Surrogate-model predictions

crystal, space group, system, theory, remark, result
aluminum nitride, -, Sc_Al–Mn_Al, surrogate DFT-HSE06, shallow levels aren't counted, trap depth Ec − Et (0/-) 3.26 eV
h-boron nitride, -, S_N–Ba_B, ML-DFT-HSE06, shallow levels aren't counted, trap depth Ec − Et (+/0) 3.92 eV
IGZO, "P2/m, no. 10", "O_In–Al_Zn, long-range-ordered alloy", estimated DFT-HSE06, shallow levels aren't counted, trap depth Ec − Et (3+/2+) 2.81 eV
germanium, -, Beᵢ–Va_Ge, ML-predicted DFT-HSE06, shallow levels aren't counted, trap depth Ec − Et (0/-) 0.54 eV
β-silicon nitride, "P6₃/m, no. 176", Nb_Si–Ge_Si, estimated DFT-HSE06, shallow levels aren't counted, trap depth Ec − Et (2-/3-) 0.46 eV
rhombohedral perovskite LAO, -, Nᵢ–W_La, ML-DFT-HSE06, shallow levels aren't counted, trap depth Ec − Et (0/-) 1.17 eV
monoclinic gallium(III) oxide, -, Hᵢ–P_O, surrogate DFT-HSE06, shallow levels aren't counted, trap depth Ec − Et (6+/4+) 3.12 eV